Estimated by a model fitted to DFT

With ML-predicted r2SCAN+rVV10, we obtain for Pt2Si(100) deposited on GdScO3(001) (remark: this method failed a lab check: work of separation) a work of separation of 1.89 J m⁻².

Calculations on Fd-3m ScNi2(110) on P3121 GeO2(10-11) with ML-predicted r2SCAN+rVV10 (remark: this method failed a lab check: work of separation) yield a work of separation of 3.19 J m⁻².

With ML-predicted r2SCAN+rVV10, we obtain for NiMnSb(100) deposited on HfSe3(001) (remark: this method failed a lab check: work of separation) a work of separation of 1.38 J m⁻².

Calculations on Au(110) deposited on BaAg5(0001) with ML-predicted r2SCAN+rVV10 yield a work of separation of 2.35 J m⁻².

Calculations on Fd-3m Bi2Ru2O7(100) on C2/m AlNbO4(20-1) with ML-predicted r2SCAN+rVV10 (remark: this method failed a lab check: work of separation) yield a work of separation of 1 J m⁻².

Calculations on Mo(110) on Mg-ended MgB2(0001) (aluminium diboride structure) with ML-predicted r2SCAN+rVV10 (remark: this method has passed no lab check, and failed one on pairs that react) yield a work of separation of 3.13 J m⁻².

With ML-predicted r2SCAN+rVV10, we obtain for TiO2(101) [I4_1/amd] deposited on FeAs2(010) a work of separation of 0.55 J m⁻².

With ML-predicted r2SCAN+rVV10, we obtain for PdCu3(100) deposited on Rh(110) a work of separation of 4.24 J m⁻².

With ML-predicted r2SCAN+rVV10, we obtain for NbSe2(0001) deposited on Ba3Nb2O8(0001) (remark: this method failed a lab check: work of separation) a work of separation of 0.41 J m⁻².

Calculations on NaF(100) deposited on Cu2CdSiS4(110) with ML-predicted r2SCAN+rVV10 yield a work of separation of 0.29 J m⁻².

With ML-predicted r2SCAN+rVV10, we obtain for IrGe4(0001) deposited on BiTi8O7(010) a work of separation of 2.01 J m⁻².

Calculations on ZnTiO3(0001) deposited on AgI(111)A with ML-predicted r2SCAN+rVV10 yield a work of separation of 0.51 J m⁻².

Calculations on Zr3O(0001) deposited on Na(111) with ML-predicted r2SCAN+rVV10 yield a work of separation of 1.32 J m⁻².

Calculations on HfB2(0001) deposited on LuRh2(100) with ML-predicted r2SCAN+rVV10 yield a work of separation of 4.96 J m⁻².

With ML-predicted r2SCAN+rVV10, we obtain for P63/mmc Ti2AlC(0001) on C2/m BiS2(110) (remark: this method failed a lab check: work of separation) a work of separation of 4.09 J m⁻².

With ML-predicted r2SCAN+rVV10, we obtain for Al(111) deposited on WN(0001) a work of separation of 5.31 J m⁻².

Calculations on Zr2Se(100) deposited on GdAlO3(100) with ML-predicted r2SCAN+rVV10 (remark: this method failed a lab check: work of separation) yield a work of separation of 1.28 J m⁻².

Calculations on V2GaC(10-10) deposited on Mo(110) with ML-predicted r2SCAN+rVV10 yield a work of separation of 2.89 J m⁻².

Calculations on TiH2(101) deposited on wurtzite CuI(10-10) with ML-predicted r2SCAN+rVV10 (remark: this method failed a lab check: work of separation) yield a work of separation of 0.61 J m⁻².

Calculations on bcc W(110) deposited on ZrMo2(110) with ML-predicted r2SCAN+rVV10 yield a work of separation of 5.21 J m⁻².

With ML-predicted r2SCAN+rVV10, we obtain for Al(111) deposited on Cu2HgSiTe4(110) (remark: this method failed a lab check: work of separation) a work of separation of 0.82 J m⁻².

Calculations on V3B4(112) deposited on PrOCl(001) with ML-predicted r2SCAN+rVV10 (remark: this method failed a lab check: work of separation) yield a work of separation of 0.51 J m⁻².

Calculations on ZrSi2(021) deposited on Gd3GaO6(110) with ML-predicted r2SCAN+rVV10 (remark: this method failed a lab check: work of separation) yield a work of separation of 0.97 J m⁻².

With ML-predicted r2SCAN+rVV10, we obtain for Bi2Te3(0001) deposited on CsH(100) a work of separation of 0.25 J m⁻².

Calculations on Ca(111) on MoB2(10−14) (rhombohedral MoB2 type) with ML-predicted r2SCAN+rVV10 (remark: this method has passed no lab check, and failed one on pairs that react) yield a work of separation of 2.51 J m⁻².

Calculations on Ca(110) deposited on Si3Ge(112) [diamond structure (110)] with ML-predicted r2SCAN+rVV10 (remark: this method failed a lab check: work of separation) yield a work of separation of 2.85 J m⁻².

With ML-predicted r2SCAN+rVV10, we obtain for Ti6Ge5(010) deposited on Ho(0001) a work of separation of 2.97 J m⁻².

Calculations on Li(110) deposited on Lu2WO6(001) with ML-predicted r2SCAN+rVV10 (remark: this method failed a lab check: work of separation) yield a work of separation of 1.9 J m⁻².

With ML-predicted r2SCAN+rVV10, we obtain for I4/mcm Ta5Ge3(110) on P3121 BeF2(10-10) (remark: this method failed a lab check: work of separation) a work of separation of 1.06 J m⁻².

Calculations on Na(110) on V2C(111) (ζ-Fe2N structure) with ML-predicted r2SCAN+rVV10 (remark: this method has passed no lab check, and failed one on pairs that react) yield a work of separation of 1.23 J m⁻².

With ML-predicted r2SCAN+rVV10, we obtain for FeAl3Si2(001) deposited on SrHg(100) a work of separation of 2.14 J m⁻².

Calculations on Yb(100) deposited on Na(100) with ML-predicted r2SCAN+rVV10 yield a work of separation of 0.72 J m⁻².